Output of a DFT surrogate (not calculations).

When amorphous Mo43Nb57 is calculated with ML-r²SCAN (remark: a learned potential made the glass), the density is 8.9 g/cm³.
We ran ML-r²SCAN with hybrid band edges on the a-Ga2O3/Ge interface (remark: a learned potential made the glass; this method failed a lab check) and found that its electron barrier is 0.3 eV.
When I41md NbAs(101) on R3c LiTaO3(11-20) is calculated with ML-r²SCAN+rVV10 with HSE06 band edges (remark: this method failed a lab check), the electron barrier is 1.0 eV.
We ran ML-r²SCAN+rVV10 on La15Ca5As8C6N2 in R-3m and found that its predicted band gap is 0.0 eV.
We ran ML-r²SCAN+U on SnDy2CaO6 in P-1 and found that its bulk modulus is 140 GPa.
When amorphous LaScSiON (19.7 at.% La, 13.8 at.% Sc, 8.4 at.% Si, 40.1 at.% O and 18 at.% N) is calculated with ML-HSE06 (remark: a learned potential made the glass), the predicted gap with tail states is 3.7 eV.
When Al3GaSc12 in P4/mmm is calculated with ML-r²SCAN, the bulk modulus is 66 GPa.
We ran ML-r²SCAN+U on cobalt(II) sulfate in Pnma and found that its mean linear thermal expansion at 300 K is 13 ppm/K.